# Learned estimates of DFT results for possibly hypothetical materials

1. orthorhombic ZrTiRu (Cmcm): ML-DFT-r2SCAN visible light transmission (VLT) through a 10 nm film 16 %
2. rhombohedral HgSbAs (R3m): ML-r²SCAN+rVV10 visible light transmission (VLT) through a 10 nm film 20 %
3. tetragonal Y5Zn14Ni6Pd (P4/n): ML-DFT-r2SCAN visible light transmission (VLT) through a 10 nm film 28 %
4. tetragonal CaPdAl6 (P4/mmm): ML-DFT-r2SCAN visible light transmission (VLT) through a 10 nm film 18 %
5. tetragonal CrSnON (P4/mmm): ML-DFT-r2SCAN visible light transmission (VLT) through a 10 nm film 60 %
6. tetragonal Nb2CuV (P4/mmm): ML-DFT-r2SCAN visible light transmission (VLT) through a 10 nm film 19 %
7. hexagonal La6PtGa2 (P-62m): ML-DFT-r2SCAN visible light transmission (VLT) through a 10 nm film 23 %
8. orthorhombic InCo4Si (Cmmm): ML-DFT-r2SCAN visible light transmission (VLT) through a 10 nm film 26 %
9. tetragonal ScY2In (I4/mmm): ML-DFT-r2SCAN visible light transmission (VLT) through a 10 nm film 33 %
10. orthorhombic LaRh2Ta10 (Fmmm): ML-DFT-r2SCAN visible light transmission (VLT) through a 10 nm film 18 %
11. cubic RuCo7 (Fm-3m): ML-DFT-r2SCAN visible light transmission (VLT) through a 10 nm film 16 %
12. tetragonal UAg2C (P4_2/mbc): ML-DFT-r2SCAN visible light transmission (VLT) through a 10 nm film 30 %